an ML model of a dielectric-dependent hybrid + SOC gives the PbSnO<sub>3</sub>/YScO<sub>3</sub> heterojunction, strained to Ba<sub>0.5</sub>Pb<sub>0.5</sub>TiO<sub>3</sub> (001) (remark: this method failed a lab check) a valence-band offset (first layer minus the second layer) of 0.46 eV.

an ML model of a dielectric-dependent hybrid + SOC gives the β-Al<sub>1.25</sub>In<sub>0.5</sub>Ga<sub>0.25</sub>O<sub>3</sub>/β-Ga<sub>2</sub>O<sub>3</sub> heterojunction, strained to β-Al<sub>0.5</sub>Ga<sub>1.5</sub>O<sub>3</sub> (−201) (remark: this method failed a lab check) a valence-band offset (first layer minus the second layer) of 0.15 eV.

an ML model of a dielectric-dependent hybrid + SOC gives KTaO3/BaZr0.5Sn0.5O3 on PbSnO3(001) (remark: this method failed a lab check) a valence-band offset (first layer minus the second layer) of 0.47 eV.

an ML model of a dielectric-dependent hybrid + SOC predicts that the Ba<sub>0.5</sub>Ca<sub>0.5</sub>Zr<sub>0.25</sub>Sn<sub>0.75</sub>O<sub>3</sub>/LaInO<sub>3</sub> heterojunction, strained to NdScO<sub>3</sub> (001) (remark: this method failed a lab check) has a valence-band offset (first layer minus the second layer) of -0.89 eV.

an ML model of a dielectric-dependent hybrid + SOC gives the β-(Al<sub>0.125</sub>Ga<sub>0.875</sub>)<sub>2</sub>O<sub>3</sub>/β-Al<sub>0.5</sub>In<sub>0.5</sub>GaO<sub>3</sub> heterojunction, strained to β-In<sub>0.25</sub>Ga<sub>1.75</sub>O<sub>3</sub> (001) (remark: this method failed a lab check) a valence-band offset (first layer minus the second layer) of -0.13 eV.

an ML model of a dielectric-dependent hybrid + SOC gives the β-(Al<sub>0.75</sub>Ga<sub>0.25</sub>)<sub>2</sub>O<sub>3</sub>/β-Al<sub>0.75</sub>In<sub>0.5</sub>Ga<sub>0.75</sub>O<sub>3</sub> heterojunction, strained to β-Al<sub>0.25</sub>In<sub>0.25</sub>Ga<sub>1.5</sub>O<sub>3</sub> (−201) (remark: this method failed a lab check) a valence-band offset (first layer minus the second layer) of -0.57 eV.

an ML model of a dielectric-dependent hybrid + SOC predicts that the BaGe<sub>0.25</sub>Sn<sub>0.75</sub>O<sub>3</sub>/BaSnO<sub>3</sub> heterojunction, strained to Ba<sub>0.5</sub>Ca<sub>0.5</sub>HfO<sub>3</sub> (001) (remark: this method failed a lab check) has a valence-band offset (first layer minus the second layer) of 0.27 eV.

an ML model of a dielectric-dependent hybrid + SOC predicts that β-Al1.25Ga0.75O3/β-Al1.5Ga0.5O3 on β-Al1.25In0.25Ga0.5O3(−201) (remark: this method failed a lab check) has a valence-band offset (first layer minus the second layer) of 0.09 eV.

an ML model of a dielectric-dependent hybrid + SOC gives the BaHf<sub>0.25</sub>Ti<sub>0.75</sub>O<sub>3</sub>/LaAl<sub>0.25</sub>Sc<sub>0.75</sub>O<sub>3</sub> heterojunction, strained to PbSnO<sub>3</sub> (001) (remark: this method failed a lab check) a valence-band offset (first layer minus the second layer) of 0.10 eV.

an ML model of a dielectric-dependent hybrid + SOC gives the β-Al<sub>0.75</sub>In<sub>0.5</sub>Ga<sub>0.75</sub>O<sub>3</sub>/β-(In<sub>0.125</sub>Ga<sub>0.875</sub>)<sub>2</sub>O<sub>3</sub> heterojunction, strained to β-Al<sub>1.25</sub>In<sub>0.25</sub>Ga<sub>0.5</sub>O<sub>3</sub> (−201) (remark: this method failed a lab check) a valence-band offset (first layer minus the second layer) of 0.16 eV.

an ML model of a dielectric-dependent hybrid + SOC gives the Y<sub>0.5</sub>Bi<sub>0.5</sub>LuO<sub>3</sub>/La<sub>0.5</sub>Bi<sub>0.5</sub>Lu<sub>0.5</sub>Al<sub>0.5</sub>O<sub>3</sub> heterojunction, strained to Sr<sub>0.5</sub>Pb<sub>0.5</sub>ZrO<sub>3</sub> (001) (remark: this method failed a lab check) a valence-band offset (first layer minus the second layer) of 0.46 eV.

an ML model of a dielectric-dependent hybrid + SOC predicts that the BaTiO<sub>3</sub>/BaSn<sub>0.25</sub>Ti<sub>0.75</sub>O<sub>3</sub> heterojunction, strained to Ba<sub>0.5</sub>Pb<sub>0.5</sub>Sn<sub>0.5</sub>Ti<sub>0.5</sub>O<sub>3</sub> (001) (remark: this method failed a lab check) has a valence-band offset (first layer minus the second layer) of 0.31 eV.

an ML model of a dielectric-dependent hybrid + SOC predicts that β-Al0.75In0.5Ga0.75O3/β-Al1.25Ga0.75O3 on β-AlIn0.5Ga0.5O3(010) (remark: this method failed a lab check) has a valence-band offset (first layer minus the second layer) of 0.09 eV.

an ML model of a dielectric-dependent hybrid + SOC predicts that β-Al0.5In0.25Ga1.25O3/β-Al1.5Ga0.5O3 on β-Al1.5Ga0.5O3(001) (remark: this method failed a lab check) has a valence-band offset (first layer minus the second layer) of 0.44 eV.

an ML model of a dielectric-dependent hybrid + SOC predicts that the AgNbO<sub>3</sub>/K<sub>0.5</sub>Ag<sub>0.5</sub>TaO<sub>3</sub> heterojunction, strained to PbGeS<sub>3</sub> (001) (remark: this method failed a lab check) has a valence-band offset (first layer minus the second layer) of 0.59 eV.

an ML model of a dielectric-dependent hybrid + SOC predicts that the β-AlGaO<sub>3</sub>/β-Al<sub>0.25</sub>In<sub>0.25</sub>Ga<sub>1.5</sub>O<sub>3</sub> heterojunction, strained to β-Al<sub>0.5</sub>In<sub>0.5</sub>GaO<sub>3</sub> (−201) (remark: this method failed a lab check) has a valence-band offset (first layer minus the second layer) of -0.20 eV.

an ML model of a dielectric-dependent hybrid + SOC gives the KTa<sub>0.75</sub>Nb<sub>0.25</sub>O<sub>3</sub>/PbGeO<sub>3</sub> heterojunction, strained to NaTaO<sub>3</sub> (001) (remark: this method failed a lab check) a valence-band offset (first layer minus the second layer) of -1.03 eV.

an ML model of a dielectric-dependent hybrid + SOC gives the Ba<sub>0.5</sub>Pb<sub>0.5</sub>Hf<sub>0.25</sub>Sn<sub>0.75</sub>O<sub>3</sub>/KNbO<sub>3</sub> heterojunction, strained to BaSnO<sub>3</sub> (001) (remark: this method failed a lab check) a valence-band offset (first layer minus the second layer) of -0.15 eV.

an ML model of a dielectric-dependent hybrid + SOC gives KTa0.5Nb0.5O3/BaSnO3 on NdGaO3(001) (remark: this method failed a lab check) a valence-band offset (first layer minus the second layer) of 0.33 eV.

an ML model of a dielectric-dependent hybrid + SOC gives PbTiO3/Sr0.5Pb0.5ZrO3 on AgTaO3(001) (remark: this method failed a lab check) a valence-band offset (first layer minus the second layer) of 0.05 eV.

an ML model of a dielectric-dependent hybrid + SOC predicts that the Ba<sub>0.5</sub>Sr<sub>0.5</sub>HfO<sub>3</sub>/LaScO<sub>3</sub> heterojunction, strained to GdScO<sub>3</sub> (001) (remark: this method failed a lab check) has a valence-band offset (first layer minus the second layer) of -0.50 eV.

an ML model of a dielectric-dependent hybrid + SOC predicts that the β-(In<sub>0.125</sub>Ga<sub>0.875</sub>)<sub>2</sub>O<sub>3</sub>/β-Al<sub>0.5</sub>In<sub>0.5</sub>GaO<sub>3</sub> heterojunction, strained to β-Al<sub>1.25</sub>In<sub>0.5</sub>Ga<sub>0.25</sub>O<sub>3</sub> (−201) (remark: this method failed a lab check) has a valence-band offset (first layer minus the second layer) of -0.27 eV.

an ML model of a dielectric-dependent hybrid + SOC predicts that PbHfO3/LaGa0.5In0.5O3 on CaZr0.5Ge0.5O3(001) (remark: this method failed a lab check) has a valence-band offset (first layer minus the second layer) of 0.94 eV.

an ML model of a dielectric-dependent hybrid + SOC predicts that the β-AlGaO<sub>3</sub>/β-Ga<sub>2</sub>O<sub>3</sub> heterojunction, strained to β-Al<sub>1.25</sub>In<sub>0.25</sub>Ga<sub>0.5</sub>O<sub>3</sub> (010) (remark: this method failed a lab check) has a valence-band offset (first layer minus the second layer) of -0.01 eV.